# Properties predicted by machine learning for real and hypothetical materials (not simulated directly)

- Al₃GaZn₃ (R3̄, no. 148): ML-r²SCAN plasma energy ħω_p 9.00 eV
- NSc₂Zn (P6₃/mmc, no. 194): ML-r²SCAN plasma energy ħω_p 3.32 eV
- VIr5Ga4 (P4/mmm): ML-r²SCAN plasma energy ħω_p 4.31 eV
- GeIn₃Pt₁₂ (P4/mmm, no. 123): ML-r²SCAN plasma energy ħω_p 3.35 eV
- BCo₂Ga (Cmcm, no. 63): ML-r²SCAN plasma energy ħω_p 3.37 eV
- Ir₃W₂Zn (P4/mmm, no. 123): ML-r²SCAN plasma energy ħω_p 6.52 eV
- Al₄Hg₆In₂Sr₃ (Pm3̄m, no. 221): ML-r2SCAN+rVV10 plasma energy ħω_p 4.63 eV
- BLi₂Rh₂Zn₂ (I4/mmm, no. 139): ML-r²SCAN plasma energy ħω_p 4.43 eV
- Ag₂Au₆La₉Yb (P4/mbm, no. 127): ML-r²SCAN plasma energy ħω_p 2.73 eV
- C₂InNTa₄ (P6̄m2, no. 187): ML-r²SCAN plasma energy ħω_p 4.87 eV
- Lu₂Ni₁₂P₇ (P6̄, no. 174): ML-r²SCAN plasma energy ħω_p 1.94 eV
- CaLaPt₄Si₄ (P4mm, no. 99): ML-r²SCAN plasma energy ħω_p 4.62 eV
- Ba₂Ge₃MgPt₄ (P4̄m2, no. 115): ML-r²SCAN plasma energy ħω_p 4.09 eV
- In₃Pd₄Ti₂ (C2/m, no. 12): ML-r²SCAN plasma energy ħω_p 2.47 eV
- La2AlCu7Au (P-4m2): ML-r²SCAN plasma energy ħω_p 4.20 eV
- Au₂La₃Pt₄ (C2/m, no. 12): ML-r²SCAN plasma energy ħω_p 3.33 eV
- Bi₂InSe₁₀TeZn₄ (R3̄m, no. 166): ML-r2SCAN+rVV10 plasma energy ħω_p 1.57 eV
- Bi₂OSr₃ (Pbam, no. 55): ML-r2SCAN+U plasma energy ħω_p 1.17 eV
- Ti5B2Sb (I4/mcm): ML-r2SCAN, from the Fermi surface average plasma frequency 2.35 eV
- Ba₂NbO₆Zr (Fm3̄m, no. 225): ML-r2SCAN, from the Fermi surface average plasma frequency 3.43 eV
- Ga₇Hf₂₂N₁₂Ti₄V₇ (P3̄m1, no. 164): ML-r²SCAN plasma energy ħω_p 1.91 eV
- BaIr₂Mg₉ (P6/mmm, no. 191): ML-r²SCAN plasma energy ħω_p 3.62 eV
- ZrP (P63/mmc): ML-r²SCAN plasma energy ħω_p 3.15 eV
- Ga₅PtSc₆ (Cmmm, no. 65): ML-r²SCAN plasma energy ħω_p 2.81 eV